However they are worded, all statements below give machine-learned estimates of the named method's results, not calculations or measurements. Some random noise has been added.

According to ML-predicted HSE06 hybrid DFT, the binding energy (neutral pair relative to its separate neutral parts, positive if bound) for monolayer MoS2 containing substitutional Zn on the Mo site and one Y atom in place of a host Mo atom as nearest neighbours equals about 0.61 eV.
Estimated minimum segregation energy (interface minus semiconductor interior, at the most favourable site) for the C_Si substitutional defect at the plane of contact between PdGa and Si (001) (remark: an idealized interface) (ML-predicted r2SCAN meta-GGA): -0.63 eV.
Using ML-predicted HSE06 hybrid DFT, we find that the binding energy of the complex (neutral defects, energy released on pairing) for a vacancy of O next to Mo on Ti's site in anatase TiO2 (I41/amd) is about 1.5 eV.
As for Ge on Si's site next to Pd on Si's site in diamond cubic Si (Fd-3m), the pair binding energy (energy released on pairing) for neutral defects with ML-predicted HSE06 hybrid DFT comes out at about -0.3 eV.
We consider the Pt (111)/tetragonal zirconia-type ZrO2 (001) interface with F impurities at 1.0e15 cm⁻² (remark: not checked against measurements), for which the ML-predicted r2SCAN meta-GGA interfacial work of separation is about 1.3 J m⁻².
With the ML-predicted r2SCAN meta-GGA functional, the solute segregation energy (energy with the dopant at its preferred interface site less that with it in the semiconductor) for an extra Ru atom between lattice sites at the buried interface of Gd (hcp)-covered Si (001) (remark: an idealized interface) works out to -2.24 eV.
